# Machine-learning estimates for possibly hypothetical materials (not first-principles results)

[ML-r2SCAN, from the Fermi surface] RuRh4Pd (space group P4/mmm): mean plasma frequency = 7.3 eV
[ML-r²SCAN] TiAg5 (space group No. 191): plasma frequency = 4.1 eV
[ML-r²SCAN] Y12Co6Al (space group Im-3): plasma frequency = 1.4 eV
[ML-r²SCAN] Y2PdTi8 (space group No. 123): plasma frequency = 2.1 eV
[ML-r²SCAN] La2MgSn (space group No. 225): plasma frequency = 3.0 eV
[ML-r²SCAN] MgZrIn (space group No. 194): plasma frequency = 3.3 eV
[ML-r²SCAN] ordered ZrGe0.25Si0.75 (space group No. 6): plasma frequency = 2.7 eV
[ML-r²SCAN] Pd7Ga12 (space group P-1): plasma frequency = 4.4 eV
[ML-r²SCAN] Hf4AuC2As (space group No. 187): plasma frequency = 3.5 eV
[ML-r²SCAN] LaEuV2CoH10 (space group No. 187): plasma frequency = 0.8 eV
[ML-r²SCAN] Zr2Co2Pb (space group No. 65): plasma frequency = 3.3 eV
[ML-r²SCAN] Ag3Au2Si2 (space group No. 12): plasma frequency = 5.3 eV